Estimates, from a fitted model

# ML-estimated mean atomic volume [Å³]; ML-estimated θ_D [K]; ML-estimated melting point [K]; ML-estimated Young's modulus [GPa]; ML-estimated thermal conductivity [W/(m K)]
KCa2H2Ni3N3O 13.43 380 1253 100 10.0
B1 Ca1 In9 O18 Zr1 (P63, hexagonal) 12.40 430 1838 153 2.51
Im-3 CaSi4Cu3O12 9.32 770 1571 286 4.77
Cu2 H27 N8 P3 9.43 350 433 25.3 2.22
Al2 As2 Cl2 O8 Sr1 16.05 380 1337 76 2.30
Dy2 Ge2 Nb7 19.34 300 2001 160 11.3
SnH6C4S2N1.98O0.02 13.27 230 519 15.9 2.04
As2 Ge2 Sb8 Sr5 29.8 210 1158 53 0.87
Co1 F5 H10 N2 O1 8.22 400 489 37.1 1.82
Mg2 Na1 27.2 330 680 28.8 62
CaAs3H10NO12 10.81 340 649 37.0 1.20
Cd1 Eu1 N1 18.99 270 1436 108 3.58
H2 I1 P2 21.7 170 391 15.2 2.76
ZnCl1.9Br0.1 25.9 180 617 21.9 1.52
B5 Ho1 O10 Zn1 8.94 700 1443 236 5.7
Ga1 O1 Sm3 (Pm-3m, cubic) 22.2 280 1777 119 16.8
Al4 Ca7 Fe1 Ge6 O26 11.27 620 1785 192 3.80
Tb3BMo0.8W0.2O9 12.26 400 1771 143 1.78
LiCaGe 21.9 360 1324 72 6.7
Ba1 Cr2 Mg1 Te8 30.1 170 1141 41.5 0.77
Ca3 Cu1 O1 22.5 340 1173 65 21.9
Pd1 Si1 Y1 18.44 330 1853 155 13.2
K2Co3As4O12F4 13.90 340 1131 65 2.04
B3 F26 K3 Os3 14.37 210 548 23.9 1.23